# Properties predicted by machine learning

Q: What does ML-r2SCAN+U give for ClFeNa2O6 (P2_1/c)?
A: The estimated least direct gap is 2.18 eV.

Q: What does ML-r2SCAN shifted to the HSE06 gap give for Cu3Zn(OH)6F2 (R-3m)?
A: The refractive index at 589 nm (along c) is 1.70.